Throughout this document, values are a machine-learned model's estimates of what the named functional would produce, not calculations or measurements. Some random noise has been added.

Question: For BN (F-43m) containing an interstitial Cu atom and one Fe atom in place of a host B atom as nearest neighbours, what is the neutral-pair binding energy in ML-HSE06? Answer: 3.2 eV.
In this work, the relaxed work of separation (impurity left on the energetically preferred surface) for the Bi(0001)-on-NiSi(210) (MnP structure) interface carrying 2.9 atoms/nm² of N (remark: this method has passed no lab check, and failed one on pairs that react) at the ML-r2SCAN+rVV10 level is 1.32 J/m².
With exchange and correlation described by ML-HSE06, the binding energy for Co occupying one Si site and the Fe interstitial on neighbouring sites in Si (Fd-3m) (remark: all defects neutral) is 2.0 eV.
If ML-r2SCAN is used for Sc at an interstitial site at the interface between ReSi and SiGe(001) (remark: an idealized interface), the resulting segregation energy (minimum dopant energy over interface sites minus its energy within the semiconductor) is about -2.38 eV.
In the ML-HSE06 description of Sc occupying one Hf site in the first coordination shell of the Ta interstitial in polar orthorhombic HfO2, the defect-pair binding energy (all species neutral, positive for attraction) is 5.4 eV.
The table lists the ML-HSE06 neutral-pair binding energy (positive when the pair is more stable than its separate neutral parts) for one Ta atom in an interstitial position and a single Cr atom replacing Ge in adjacent positions in the SiGe lattice as 2.17 eV.
If ML-r2SCAN is used for the Cr3Ga/Si(111) heterointerface hosting a single As atom replacing Si (remark: an idealized interface), the resulting dopant segregation energy (positive if the dopant prefers the semiconductor interior to every interface site) is -0.31 eV.
For ZrPt3 on Ge(110) with a single Se atom replacing Ge at the interface (remark: an idealized interface), the minimum segregation energy (interface minus semiconductor interior, at the most favourable site) expected from ML-r2SCAN is -1.84 eV.
When NiAl(110) in contact with α-MoB-type WB(110) across an interface containing 1.1e15 H atoms per square centimetre (remark: this method has passed no lab check, and failed one on pairs that react) is treated with ML-r2SCAN+rVV10, the work of separation (relaxed separated slabs minus the joined interface, per unit area, with the impurity on its preferred side) is 2.04 J/m2.
The binding energy (separated minus paired, all defects neutral) that ML-HSE06 assigns to the nearest-neighbour pair of the Na interstitial and one Al atom in an interstitial position in rutile TiO2 is 0.4 eV.
ML-r2SCAN | the Ru(0001)/BaO-ended cubic perovskite-type BaZrO3(001) boundary decorated with 10.4 atoms of Al per square nanometre (remark: not checked against measurements) | relaxed work of separation | 0.6 J/m²
System: a defect pair in ZnTe (F-43m) with the W_i defect next to Ga on the Zn sublattice; functional: ML-HSE06; pair dissociation energy (energy needed to split the neutral pair into isolated neutral defects): about 0.8 eV.
The ML-r2SCAN data give the relaxed film-substrate work of separation for Pt(111) bonded to RuO2(110) (rutile structure) with a sheet density of 1.1e15 N atoms per cm² in between (remark: not checked against measurements) as 0.1 J/m².
For the interfacial work of separation of a layer of Rh(111) on a substrate of LiNbO3(11-20) (lithium niobate structure) with O at a dose of 1.2e15 cm^-2 sandwiched between them (remark: this method failed a lab check: a work of adhesion's change between two substrates), ML-r2SCAN+rVV10 yields 0.4 J/m².
The predicted neutral binding energy (referenced to the two isolated neutral defects, positive if pairing is favoured) for Ta substituting for Ca directly beside the F vacancy in CaF2, using ML-HSE06, is about -1.5 eV.
With exchange and correlation described by ML-HSE06, the neutral-interstitial binding energy for a vacancy with one Sn on neighbouring lattice sites in Si (Fd-3m) with the Sc interstitial attached is 2.4 eV.
If you need the energy of segregation (dopant at the optimal interface site minus dopant in the semiconductor) for substitutional S on the Si site in the interfacial region of TiCu2Al/Si(110) (remark: an idealized interface), ML-r2SCAN gives -3.6 eV.
What does ML-r2SCAN+rVV10 give for the work of adhesion (energy per area to part the interface into relaxed surfaces, leaving the impurity where the energy is lower) of Au(111) deposited over 3.6 O atoms per square nanometre on rhombohedral trifluoride-type AlF3(11-20) (remark: this method failed a lab check: a work of adhesion's change between two substrates)? about 0.19 J/m².
